{"formula": "ZrMoBi", "sg": "I4/mmm, tetragonal", "xc": "ML-r2SCAN", "B0 [GPa]": 73}
{"formula": "BiCu3S3", "sg": "P212121", "xc": "ML-r2SCAN", "remark": "without LO-TO splitting", "maximum zone-center phonon frequency (no LO-TO splitting) [cm^-1]": 350}
{"formula": "Mg3CuAu2", "sg": "Cmmm", "xc": "ML-r2SCAN", "shear elastic modulus [GPa]": 34}
{"formula": "triclinic HfZrO₄(101) [baddeleyite (-101)]/tetragonal Si₃Ge(112) [diamond structure (110)] heterointerface", "xc": "ML-r²SCAN+rVV10 with HSE06 band edges", "valence band offset ΔEv (positive if lower in the substrate) [eV]": -3.8}
{"formula": "Cd₂PaNbO₈", "sg": "Cmmm, orthorhombic", "xc": "ML-HSE06", "predicted bandgap energy [eV]": 2.6}
{"formula": "Ca₂As₃", "sg": "P2/c, monoclinic", "xc": "ML-HSE06", "predicted bandgap energy [eV]": 0.5}
{"formula": "Zr₂CoRu₅B₂ (110)", "sg": "P4/mbm, tetragonal", "xc": "ML-r2SCAN", "surface energy σ [J m⁻²]": 2.7}
{"formula": "Ba2Al2Se5", "sg": "Pbca", "case": "(100) surface, from the bulk band edges", "xc": "ML-r²SCAN+rVV10", "VBM depth below vacuum [eV]": 5.1}
{"formula": "La2Ti", "sg": "Pnma", "xc": "ML-r2SCAN", "B0 [GPa]": 33}
{"formula": "amorphous Se₀.₅₅Sb₀.₃₇Ge₀.₀₈", "xc": "ML-r²SCAN+D3", "remark": "a learned potential made the glass", "E_form [eV per atom]": -0.1}
{"formula": "CsLa₂OsO₆", "sg": "P2₁/c, monoclinic", "xc": "ML-r2SCAN", "E_form [eV per atom]": -2.5}
{"formula": "SrCaY₂Sc₄Ge₄S₄", "sg": "P2₁/m, monoclinic", "xc": "ML-r2SCAN", "shear elastic modulus [GPa]": 51}
{"formula": "amorphous Te₀.₇₁Si₀.₂S₀.₀₉", "xc": "ML-r²SCAN+D3", "remark": "a learned potential made the glass", "E_form [eV per atom]": 0.0}
{"formula": "Sr₄OBr₆", "sg": "P4̄2₁m, tetragonal", "case": "diffusion of interstitial Sr, ion charge: 2, path: the easiest", "xc": "ML-HSE06 on a learned potential's paths", "activation energy for migration [eV]": 1.2}
{"formula": "CaRh₅", "sg": "P6/mmm, hexagonal", "xc": "ML-r2SCAN", "ρ(300 K) [micro-ohm cm]": 28}
{"formula": "LaTa₃O₉", "sg": "Pnma, orthorhombic", "xc": "ML-r2SCAN", "average LTC at 300 K excluding isotope scattering, from r2SCAN Boltzmann transport calculations [W/(m·K)]": 4}